| formula | symmetry | functional | N(E_F) including spin-orbit coupling [per eV per atom] |
|---|---|---|---|
| Gd6Mg23C | Fm-3m | ML-r2SCAN | 0.542 |